Rough figures, taken from calculations and perturbed at random.

For the N–Zn complex (N_{O}–Zn_{Sn}) in tetragonal rutile SnO₂ (remark: N_O(+4) may not be converged; the host may rearrange around N_O(+4)), the binding energy E_b for N_{O}⁴⁺ + Zn_{Sn}⁻ ⇌ (N_{O}-Zn_{Sn})³⁺ (positive means attraction) expected from approximate PBE0 is 6.47 eV.
Approximate hybrid DFT (HSE06) puts the binding energy E_b for Fermi level at the conduction band minimum (positive means attraction) for the Be–Si complex (Be_{In}–Si_{In}) in zinc-blende InP at 0.17 eV.
[approximate DFT (r2SCAN)] The binding energy E_b for Sc_{Zr}⁻ + Ti_{Zr}⁻ ⇌ (Sc_{Zr}-Ti_{Zr})²⁻ (positive means attraction) for the Sc–Ti complex (Sc_{Zr}–Ti_{Zr}) in monoclinic ZrO₂ (P2₁/c, no. 14) is 0.2 eV.
Property: binding energy E_b for Fermi level in the middle of the gap (positive means attraction); system: P on Se's site next to Ta on W's site in 2H-WSe2 (P63/mmc); approximate hybrid DFT (HSE06) value: about -0.08 eV.
Applied to Mg on Al's site next to Zn on Al's site in alpha-Al2O3 (R-3c), approximate hybrid DFT (HSE06) gives the binding energy E_b for Mg_{Al}⁰ + Zn_{Al}⁰ ⇌ (Mg_{Al}-Zn_{Al})⁰ (positive means attraction) as 0.49 eV.
[approximate DFT (r2SCAN)] The binding energy E_b for S_{O}⁻ + S_{O}⁰ ⇌ (S_{O}-S_{O})⁻ (positive means attraction) for the S–S complex (S_{O}–S_{O}) in monoclinic HfO₂ (remark: a level of S_O–S_O may be missing) is 0.14 eV.
With exchange and correlation described by approximate hybrid DFT (HSE06), the binding energy E_b for Fermi level at the valence band maximum (positive means attraction) for the Al–Ge complex (Al_{Si}–Ge_{Si}) in 4H-SiC is 0.05 eV.
For a system consisting of the H–O complex (Hᵢ–Oᵢ) in hexagonal La₂O₃, the approximate DFT (r2SCAN) binding energy E_b for Hᵢ⁺ + Oᵢ²⁻ ⇌ (Hᵢ-Oᵢ)⁻ (positive means attraction) is about 1.06 eV.
In the case of the H–H complex (Hᵢ–Hᵢ) in HfO₂ (Pca2₁, no. 29), the binding energy E_b for Fermi level at the conduction band minimum (positive means attraction) from approximate hybrid DFT (HSE06) is 0.25 eV.
Estimated binding energy E_b for Ga_{As}⁰ + S_{As}⁺ ⇌ (Ga_{As}-S_{As})⁺ (positive means attraction) for Ga on As's site next to S on As's site in zinc-blende GaAs (F-43m) (approximate DFT (r2SCAN)): about 0.0 eV.
With the approximate hybrid DFT (HSE06) functional, the binding energy E_b for C_{Si}⁰ + Vac_{Si}²⁻ ⇌ (C_{Si}-Vac_{Si})²⁻ (positive means attraction) for a C-vacancy complex (C_{Si}–Vac_{Si}) in diamond cubic Si (remark: the host may rearrange around v_Si(-2)) works out to 0.56 eV.
Checked the approximate hybrid DFT (HSE06) binding energy E_b for Fermi level at the valence band maximum (positive means attraction) for the Al–Sn complex (Al_{Si}–Sn_{Si}) in c-Si (remark: Al_Si–Sn_Si(0) may not be converged) and got about 0.35 eV.
With approximate hybrid DFT (HSE06), the binding energy E_b for Fermi level at the conduction band minimum (positive means attraction) for the Al–Ga complex (Al_{Zr}–Ga_{Hf}) in ordered Hf₀.₅Zr₀.₅O₂ (Pc, no. 7, an ordered alloy) (remark: some electrons of Al_Zr–Ga_Hf(-4) may be the host's own; the host may rearrange around Al_Zr–Ga_Hf(-4); some electrons of Ga_Hf(-3) may be the host's own; the host may rearrange around Ga_Hf(-3)) is about -0.20 eV.
